monoclinic TlIn2F7 (space group #12) was studied in ML-r2SCAN+rVV10, where its effective hole mass equals 4.5 m_0.

Within ML-r2SCAN+U, AlFe3(BO3)4 (space group R32) is found to have an effective hole mass of 3.4 m_0.

Within ML-DFT-r2SCAN, Ra3TbRhO6 (space group C2/c) is found to have an effective hole mass of 6.3 m_0.

NdKGeS4 (space group P21) was studied in ML-r2SCAN+rVV10, where its effective hole mass equals 1.05 m_0.

Within ML-DFT-r2SCAN, orthorhombic BaNb2Xe5F22 (space group #69) is found to have an effective hole mass of 5.1 m_0.

tetragonal CuAuAl2Te4 (space group #121) was studied in ML-r2SCAN+rVV10, without spin-orbit coupling, averaged at 300 K, over all directions, where its ⟨mh*⟩ equals 0.49 m_0.

tetragonal Cu2HgO4 (space group #131) was studied in ML-r2SCAN+rVV10, where its effective hole mass equals 2.74 m_0.

Within ML-r2SCAN+rVV10, orthorhombic Rb2HgHCl5 (space group #36) is found to have an effective hole mass of 4.3 m_0.

Within ML-r2SCAN+rVV10, triclinic Si17H18Se3 (space group #2) is found to have an effective hole mass of 2.22 m_0.

Within ML-r2SCAN+U, TiNi2P2WO13 (space group P2) is found to have an effective hole mass of 6.5 m_0.

Within ML-r2SCAN+rVV10, orthorhombic C8H9ClO2 (space group #62) is found to have an effective hole mass of 7.3 m_0.

triclinic BaNiOSe (space group #2) was studied in ML-r2SCAN+rVV10, where its effective hole mass equals 2.17 m_0.

Within ML-DFT-r2SCAN, orthorhombic Na3SF (space group #62) is found to have an effective hole mass of 1.93 m_0.

Within ML-r2SCAN, averaged at 300 K, over all directions, tetragonal Mg4CdO5 (space group #87) is found to have a ⟨mh*⟩ of 1.28 m_0.

orthorhombic CaHf7O6N6 (space group #38) was studied in ML-r2SCAN, without spin-orbit coupling, averaged at 300 K, over all directions, where its ⟨mh*⟩ equals 1.26 m_0.

triclinic CaCuPt2O6 (space group #2) was studied in ML-DFT-r2SCAN, where its effective hole mass equals 5.0 m_0.

Within ML-r2SCAN+rVV10, orthorhombic AgAlSeS (space group #25) is found to have an effective hole mass of 0.71 m_0.

monoclinic Tl2CdI2F2 (space group #5) was studied in ML-r2SCAN+rVV10, where its effective hole mass equals 1.11 m_0.

Within ML-r2SCAN+U, triclinic Ba3Sr9Ti6Cr2Mo4O36 (space group #2) is found to have an effective hole mass of 3.4 m_0.

Within ML-r2SCAN+rVV10, orthorhombic Sr4SbBr5 (space group #71) is found to have an effective hole mass of 0.61 m_0.

triclinic Sr2Ca2Hf3O10 (space group #2) was studied in ML-DFT-r2SCAN, where its effective hole mass equals 3.9 m_0.

hexagonal Ca2ZrH8 (space group #187) was studied in ML-DFT-r2SCAN, where its effective hole mass equals 0.70 m_0.

Within ML-DFT-r2SCAN, LuNiSb (space group F-43m) is found to have an effective hole mass of 0.291 m_0.

Within ML-r2SCAN+U, ZnCd2TeO6 (space group Pnnm) is found to have an effective hole mass of 3.12 m_0.